Estimates, from a fitted model

# ML-estimated total thermal conductivity [W/(m K)]; ML-estimated point of fusion [K]; ML-estimated tensile modulus [GPa]; ML-estimated Debye θ [kelvin]
NaZnCr3Sb7 | 2.27, 1040, 72, 229
intermetallic In₀.₈Pb₀.₂ | 36.8, 400, 17.7, 100
Bi0.99Sc0.01VO4 | 1.98, 1215, 95, 307
magnesium tin germanide Mg₂Sn₀.₈₇Ge₀.₁₃ | 3.98, 1075, 75, 360
TeH8Co4I2 | 2.76, 658, 42.3, 225
Tl0.16Li1.84CO3 | 1.82, 916, 58, 432
sodium magnesium phosphide NaMgP | 4.54, 1365, 63, 432
intermetallic LaZr₂Re₂ | 10.4, 1933, 105, 214
Ag₂Ge₄O₉ | 3.53, 1265, 112, 382
cadmium beryllium telluride Cd₀.₈₈Be₀.₁₂Te | 1.75, 1215, 41.2, 166
Mn₃Ge₂Te₆ | 1.60, 958, 36.4, 156
KZnBi | 2.11, 911, 36.7, 171
tin iridium sulfide SnIr₂S₅ (#11) | 7.7, 1472, 123, 289
As0.9Sb0.1 | 1.81, 844, 71, 257
O₃Ni₃Sb₄ | 24.0, 1282, 119, 299
magnesium aluminum oxide Mg₀.₉₈Al₀.₀₂O | 32.0, 2884, 310, 943
intermetallic RbSnBi | 1.03, 772, 29.4, 142
Gd3AlO6 | 3.06, 2387, 173, 419
Pt₃IrNi₂SeO₇ | 4.94, 1467, 167, 331
I4/mmm CeZrSb | 5.3, 2088, 90, 218
Pr₂SO₆ | 2.78, 1772, 114, 390
Tb₂Cs₃I₆Br₃ (#164) | 0.389, 1022, 17.6, 114
Cmcm BiAuSCl2 | 0.65, 753, 34.4, 145
samarium indium antimonide Sm₅In₄Sb₆ | 9.5, 1458, 80, 211
praseodymium titanium nitride PrTi₃N₅ | 6.2, 2097, 304, 607
ZrS1.18Se0.82 | 6.6, 1569, 60, 246
rubidium mercury selenide Rb₂Hg₃Se₄ | 0.376, 945, 28.9, 130
zirconium tantalum iridium antimonide Zr₀.₄₂Ta₀.₇Ir₀.₉₈Sb₀.₉ | 4.62, 2027, 179, 252
ordered K₀.₆Na₀.₄F | 4.13, 1055, 52, 380
Cu3NbS3.84Se0.16 | 3.59, 1406, 63, 289
Mn₂TaNd₃Ge₃O₁₅ | 1.66, 1723, 128, 396
CaSbPd | 22.3, 1487, 84, 254